Estimates for ideal, clean interfaces

- Be(0001) on C-ended W2C(110) (ζ-Fe2N structure): ML-predicted r2SCAN+rVV10 (remark: this method has passed no lab check, and failed one on pairs that react) work of separation 2.86 J/m²